Formula & Space group & Case & Theory & Remark & Result \\
\hline
Cs8K3RbAg12Sb8 & P-1 & - & ML-r2SCAN+rVV10 & - & mean lattice thermal conductivity with one isotope of each element at 300 K by the Boltzmann equation in r2SCAN 0.34 W/(m K) \\
monoclinic Sc$_{3}$HfN$_{4}$ & C2/m & - & ML-DFT-r2SCAN & - & plasma frequency 4.93 eV \\
cubic Na$_{6}$VO$_{5}$Br & F$\bar{4}$3m & (210) slab & ML-DFT-r2SCAN & - & surface energy 0.50 J/m² \\
Ni2AlBi & Fm-3m & (3 1 1) surface plane & an ML model of the study of adsorption in HSE06+D4 (starting from r2SCAN's structures) & - & adsorption energy of H by HSE06+D4 -0.47 eV \\
P-4m2 AlGaAs2(100) [zincblende (110)] on Fd-3m HfMo2(100) & - & - & ML-r2SCAN+rVV10 & this method failed a lab check & work of separation 3.10 J/m² \\
PbSc5Se4 & I4/m & - & ML-DFT-r2SCAN & - & bulk modulus 79 GPa \\
orthorhombic SrCuScTe$_{3}$ & Cmcm & - & ML-DFT-r2SCAN & - & bulk modulus 42.8 GPa \\
orthorhombic La$_{2}$Fe$_{2}$Ga$_{2}$O$_{9}$ & Pbam & (001) slab, from the bulk band edges & ML-DFT-HSE06 & - & ionization potential 6.27 eV \\
tetragonal Ba$_{4}$BiPO & I4mm & (100) slab, from the bulk band edges & ML-r2SCAN+rVV10 & - & ionization potential 2.85 eV \\
amorphous Sb22Mg26In52 & - & - & ML-r2SCAN+rVV10 & a learned potential made the glass & formation energy -0.06 eV/atom \\
non-crystalline ZrYO$_{x}$N$_{y}$ (Zr:Y = 54:46, O:N = 72:28) & - & - & ML-DFT-r2SCAN & a learned potential made the glass & static dielectric constant 23.6 \\
Cu/AlAs(001) Schottky junction & - & - & ML-DFT-r2SCAN & - & interface energy 1.20 J/m² \\